Machine-learning estimates, not calculations

| formula | symmetry | system | theory | remark | result |
|---|---|---|---|---|---|
| LiTaO3 | - | diffusing Ag interstitials carrying total charge 0, rhombohedral | ML-predicted r2SCAN | - | activation energy for migration 1.28 eV |
| diamond cubic Si | Fd-3m | B on Si's site next to vanadium (V, which isn't a vacancy) on Si's site | estimated HSE06 | - | E_b for neutral defects (positive if bound) 1.11 eV |
| low quartz (SiO2) | - | Ca substituting for Si paired with a N_i interstitial | estimated HSE06 | shallow levels aren't counted | +3/+2 level, VBM-referenced 0.26 eV |
| 4H-SiC | P63mc | Ti at a Si site paired with a C_i interstitial | ML-predicted HSE06 | - | energy released by the reaction Ti_Si(0) + C_i(+1) → Ti_Si–C_i(+1) 0.96 eV |
| rhombohedral LaAlO3 | - | Nb_i carrying total charge +1 | estimated r2SCAN | - | long-range migration barrier 1.63 eV |
| zinc-blende GaAs | - | I on As's site next to Sn on Ga's site | surrogate HSE06 | - | E_B (neutral) 0.2 eV |
| Hf0.5Zr0.5O2 in hafnia's polar orthorhombic form, with Hf and Zr in alternate (001) planes | - | La_Hf-Co_i pair | surrogate HSE06 | - | reaction energy gain for La_Hf(-1) + Co_i(-1) → La_Hf–Co_i(-2) 0.26 eV |
| rutile TiO2 | - | Ga_Ti-Mo_Ti pair | surrogate HSE06 | shallow levels aren't counted | position of the +1/0 level above the VBM 2.38 eV |